Estimates, from a fitted model

# ML-estimated heat of formation [eV/at.]
CdSiSbN3 is -0.32
FeBrO is -1.25
SnCSO3 is -1.24
MgH8SeO8 is -1.26
Mo3As is -0.19
Mg2As6 is -0.31
Sr2Bi5ClO9 is -1.75
CrTa is -0.06